# Properties predicted by machine learning for materials that may not exist (not first-principles results)

Calculations on N(Se) in Si2Ag6Au2Se5N2 in P-1 (in the growth that favours it most) with ML-r²SCAN with HSE06 band edges (remark: further charges may be stable) yield a formation energy for E_F in the middle of the band gap of 3.30 eV.
Calculations on AlN/Mg0.25Cd0.0625Zn0.6875O on AlN(0001) with ML-HSE06 with spin–orbit coupling (remark: this method failed a lab check) yield a VBO (AlN − Mg0.25Cd0.0625Zn0.6875O) of -0.69 eV.
With ML-r²SCAN+rVV10, we obtain for bilayer VTcTe4 (remark: this method failed a lab check) an interlayer separation energy of 0.351 J/m2.
With ML-r²SCAN, averaged at 300 K, over all directions, we obtain for SnZnBi2O6 in P2_1/c a mean hole effective mass m_h* of 2.28 m₀.
With ML-r²SCAN+rVV10, we obtain for brushite CaHPO4·2H2O an effective mass (holes) of 14.0 m₀.
Calculations on V2CsAsO8 in P-3 with ML-r2SCAN (remark: without LO-TO splitting) yield a highest-frequency Γ mode without LO–TO splitting of 1019 1/cm.
With ML-r²SCAN+rVV10, we obtain for the cubic CuI(111)A/SrRuO3(100) interface (remark: this method failed a lab check) a work of interfacial separation of 0.87 J/m2.
With ML-r²SCAN+rVV10, we obtain for P-421m AgYTe2(101) on Pmmn Ag3Sn(021) (remark: this method failed a lab check) a work of interfacial separation of 0.96 J/m2.
With ML-r²SCAN+rVV10, we obtain for LiNH3At in P2_1 an effective mass (holes) of 1.64 m₀.
With ML-r2SCAN, we obtain for a-Ti0.9Si0.1OxNy (N/(N+O) = 0.5) (remark: a learned potential made the glass) an ε(0) of 32.6.
Calculations on Cs2CrO4 (cesium chromate) in P-3m1 with ML-r²SCAN+U yield an effective mass (holes) of 7.3 m₀.
With ML-r2SCAN, we obtain for ScCo3 in P-3m1 a predicted band gap of 0.00 eV.
With ML-r²SCAN+rVV10, we obtain for P6/mmm YCu5(0001) on P21/c La2Si2O7(011) (remark: this method failed a lab check) a work of interfacial separation of 1.11 J/m2.
Calculations on Au12Pd5Cu9Tl2 in P4/mmm with ML-r2SCAN yield a plasma frequency ω_p of 5.28 eV.
With ML-r²SCAN+rVV10, we obtain for Na3Sb (sodium antimonide) in P6_3/mmc a G-modulus of 14.4 GPa.
Calculations on FeMgBiS5 in P2_1/c with ML-r²SCAN+U yield a ΔE_f of -0.60 eV per atom.
With ML-r²SCAN+rVV10 with HSE06 band edges, we obtain for AlF3(11−20) (rhombohedral trifluoride type) with a CuPd(110) overlayer a φ_Bn of 1.88 eV.
With ML-r²SCAN+U, we obtain for CoLaCaO4 in I4mm an electron effective mass m* of 0.59 m₀.
Calculations on Ta2Sn2O7 in P1 with ML-r²SCAN+rVV10 yield a K_0 of 83 GPa.
With ML-r²SCAN+rVV10, we obtain for Pb(111) on Ti-ended Ti3AlC2(0001) (312 MAX structure) (remark: this method failed a lab check) a work of separation (WoS) of 2.74 J/m2.
Calculations on the (01-1) surface of CaAgVO4 in P1 (from the bulk band edges) with ML-r2SCAN yield a VBM depth below vacuum of 6.25 eV.
With ML-HSE06, we obtain for the (100) surface of La4N2O3 in Pnnm (from the bulk band edges) a VBM depth below vacuum of 3.72 eV.
With ML-HSE06 with spin–orbit coupling, we obtain for GaSb/GaAs0.375Sb0.625 on Ge(001) (remark: this method failed a lab check) a VBO (GaSb − GaAs0.375Sb0.625) of 0.36 eV.
With ML-HSE06, we obtain for Cr3LaO6 in Pnma an ε_∞ of 4.86.